Rough figures, taken from calculations and perturbed at random.

Note on N on O's site next to a vacancy of O in monoclinic HfO2 (P21/c): E_bind (positive means attraction) for (N(O)-Va(O)) (q = +3) from N(O) (q = +1) + Va(O) (q = +2) with approximate r²SCAN is about 0.11 eV.
For a defect pair of a B substitutional on Ga and a Li interstitial in ZB AsGa, the E_bind (positive means attraction) for Fermi level at the valence band maximum at the approximate HSE06 level of theory is 0.1 eV.
The predicted E_bind (positive means attraction) for (La(Zr)-Si(Zr)) (q = -1) from La(Zr) (q = -1) + Si(Zr) (q = 0) for a defect pair of a La substitutional on Zr and a Si substitutional on Zr in monoclinic O₂Zr, using approximate r²SCAN, is about 0.5 eV.
In approximate r²SCAN, the E_bind (positive means attraction) for (Cu(Ga)-Ga(As)) (q = 0) from Cu(Ga) (q = -1) + Ga(As) (q = +1) associated with Cu on Ga's site next to Ga on As's site in zinc-blende GaAs (F-43m) (remark: Cu_Ga–Ga_As can rearrange into a lower defect) is 1.5 eV.
Property: E_bind (positive means attraction) for Fermi level in the middle of the gap; system: a defect pair of a F substitutional on S and a N substitutional on S in molybdenite (MoS₂) (P6₃/mmc, hexagonal); approximate HSE06 value: about 0.95 eV.
The value we adopt for the approximate HSE06 E_bind (positive means attraction) for Fermi level at the conduction band minimum of a defect pair of a Ge substitutional on Y and a H interstitial in cubic O₃Y₂ (Ia-3, cubic) (remark: some electrons of Ge_Y–H_i(-4) may be the host's own; some electrons of Ge_Y(-3) may be the host's own) is about -0.3 eV.
The approximate HSE06 number for the E_bind (positive means attraction) for (O(As)-Hᵢ) (q = 0) from O(As) (q = +1) + Hᵢ (q = -1) of a defect pair of an O substitutional on As and a H interstitial in B3 AlAs is about 1.90 eV.
With exchange and correlation described by approximate r²SCAN, the E_bind (positive means attraction) for (Va(Hf)-Va(O)) (q = +2) from Va(Hf) (q = 0) + Va(O) (q = +2) for a vacancy of Hf next to a vacancy of O in monoclinic HfO2 (P21/c) (remark: the host may rearrange around v_Hf–v_O(+2); a lower state of v_Hf–v_O(+2) may be missing; the host may rearrange around v_Hf(0)) is about 0.8 eV.
Here the E_bind (positive means attraction) for (Hf(Ge)-Hᵢ) (q = +1) from Hf(Ge) (q = 0) + Hᵢ (q = +1) for a defect pair of a Hf substitutional on Ge and a H interstitial in α-quartz GeO₂ (P3₁21, trigonal) is given by approximate PBE0 as 0.3 eV.
Note that the approximate PBE0 E_bind (positive means attraction) for (Hf(Y)-Zr(Y)) (q = +2) from Hf(Y) (q = +1) + Zr(Y) (q = +1) for a defect pair of a Hf substitutional on Y and a Zr substitutional on Y in bixbyite O₃Y₂ is about -0.50 eV.
The approximate HSE06 number for the E_bind (positive means attraction) for Fermi level in the middle of the gap of F on O's site next to K on Sn's site in α-SnO (P4/nmm) is 0.5 eV.
With the approximate r²SCAN functional, the E_bind (positive means attraction) for (Va(O)-Va(O)) (q = -3) from Va(O) (q = -2) + Va(O) (q = -1) for a vacancy of O next to a vacancy of O in monoclinic HfO2 (P21/c) works out to about 0.4 eV.
In approximate HSE06, the E_bind (positive means attraction) for Fermi level at the valence band maximum associated with a defect pair of a Ga substitutional on Zn and a N substitutional on O in wurtzite OZn (P6₃mc, hexagonal) (remark: the host may rearrange around N_O(+3)) is -1.5 eV.
If you need the E_bind (positive means attraction) for (Mg(Si)-O(N)) (q = +1) from Mg(Si) (q = 0) + O(N) (q = +1) for a defect pair of a Mg substitutional on Si and an O substitutional on N in β-N₄Si₃, approximate HSE06 gives about 1.56 eV.
Approximate PBE0 puts the E_bind (positive means attraction) for (N(O)-Sr(Hf)) (q = +2) from N(O) (q = +4) + Sr(Hf) (q = -2) for a defect pair of a N substitutional on O and a Sr substitutional on Hf in monoclinic ordered Hf₀.₅Zr₀.₅O₂ (Pc, monoclinic, compositionally ordered alloy) at 1.65 eV.
What does approximate HSE06 give for the E_bind (positive means attraction) for (Zn(Si)-Liᵢ) (q = -1) from Zn(Si) (q = -2) + Liᵢ (q = +1) of Zn on Si's site next to interstitial Li in diamond cubic Si (Fd-3m)? about 0.86 eV.
In approximate HSE06, the E_bind (positive means attraction) for Fermi level at the conduction band minimum associated with a defect pair of a substitutional As impurity and a substitutional As impurity in Si-I is 0.14 eV.
